ML estimates for possibly hypothetical materials (not first-principles results):

crystal; space group; functional; Drude plasma energy ħΩ_p [eV]
MgCuAs; F-43m; ML-r²SCAN; 1.50